crystal & symmetry & theory & energy spacing of the two uppermost valence bands [eV] \\
\hline
BaAs$_{4}$O$_{11}$ & P6$_{3}$22, No. 182 & ML-DFT (r2SCAN) & 0.009 \\
Sm$_{4}$GdScPb$_{3}$O$_{15}$ & P1, No. 1 & ML-DFT (r2SCAN) & 0.039 \\